Estimates, from a fitted model

# ML-estimated band gap [eV]; ML-estimated polycrystalline Young's modulus [GPa]; ML-estimated thermal conductivity k [W/(m K)]
RbBaI3: 4.90 15.9 0.59
BaCeAgS3: 2.10 68 0.92
LiCuSe2: 0.64 38.4 9.1
Sr2NaTb2I7Br4: 3.77 21.3 0.425
P212121 Na2HgGe3S8: 2.81 31.7 0.89
ZnFeClO2: 2.13 72 4.04
Si0.77Ge0.23: 1.02 145 53
Mn4As2Br3: 2.16 38.4 1.71
CeSb3SeICl9: 2.38 22.9 0.454
Hf0.15Ge0.85Se2: 1.64 32.8 1.15
Ce2Er2SeO9: 2.88 155 1.95
Ga3Ge2As3Br26: 2.88 14.2 0.58
KAu(BrO3)4: 2.81 29.5 1.29
RbInTe2: 1.88 27.3 0.94
Sr0.2525Ba0.7575AgSb: 0.70 70 1.53
Rb2ZnGe3Se8: 2.27 29.3 0.71
Tm1.6Lu0.4O2Se: 3.31 153 4.70
SrSnHgSe0.08S3.92: 2.60 45.8 0.63
KBiP2N0.04S5.96: 2.30 31.0 0.83
BaLi4(RhO3)2: 1.76 117 2.31
Gd0.92Dy0.08FeO3: 2.18 217 4.20
NaFe3F10: 3.65 69 2.99
Re2Si3Ag3Rh3O16: 1.64 151 2.87
Cs2PdI5.2Br0.8: 1.11 14.6 0.51